{"formula": "amorphous Ge30Te33Se37", "xc": "ML-r2SCAN with HSE06's shift", "remark": "a learned potential made the glass; this method failed a lab check", "estimated optical gap E_opt from Tauc extrapolation [eV]": 0.90}
{"formula": "amorphous Si–Ba–B–Y–O–N (29.3 at.% Si, 3.4 at.% Ba, 3 at.% B, 1.9 at.% Y, 48.7 at.% O and 13.7 at.% N)", "xc": "ML-r2SCAN with HSE06's shift", "remark": "a learned potential made the glass; this method failed a lab check", "estimated optical gap E_opt from Tauc extrapolation [eV]": 5.44}
{"formula": "amorphous Si–Ta–O (22.9 at.% Si, 8.9 at.% Ta and 68.2 at.% O)", "xc": "ML-r2SCAN with HSE06's shift", "remark": "a learned potential made the glass; this method failed a lab check", "estimated optical gap E_opt from Tauc extrapolation [eV]": 5.38}
{"formula": "amorphous Ga₂₁As₅₀S₂₉", "xc": "ML-r2SCAN with HSE06's shift", "remark": "a learned potential made the glass; this method failed a lab check", "estimated optical gap E_opt from Tauc extrapolation [eV]": 1.30}
{"formula": "amorphous Al–Hf–Y–O (30.7 at.% Al, 5.4 at.% Hf, 2.7 at.% Y and 61.1 at.% O)", "xc": "ML-r2SCAN with HSE06's shift", "remark": "a learned potential made the glass; this method failed a lab check", "estimated optical gap E_opt from Tauc extrapolation [eV]": 5.92}
{"formula": "amorphous Si–Ti–Mg–O (25.3 at.% Si, 7.1 at.% Ti, 1.4 at.% Mg and 66.2 at.% O)", "xc": "ML-r2SCAN with HSE06's shift", "remark": "a learned potential made the glass; this method failed a lab check", "estimated optical gap E_opt from Tauc extrapolation [eV]": 4.79}
{"formula": "amorphous Zr–La–O (19.8 at.% Zr, 16.2 at.% La and 64 at.% O)", "xc": "ML-r2SCAN with HSE06's shift", "remark": "a learned potential made the glass; this method failed a lab check", "estimated optical gap E_opt from Tauc extrapolation [eV]": 5.21}
{"formula": "amorphous Si–In–Nb–O (27.7 at.% Si, 4.4 at.% In, 1.7 at.% Nb and 66.2 at.% O)", "xc": "ML-r2SCAN with HSE06's shift", "remark": "a learned potential made the glass; this method failed a lab check", "estimated optical gap E_opt from Tauc extrapolation [eV]": 4.98}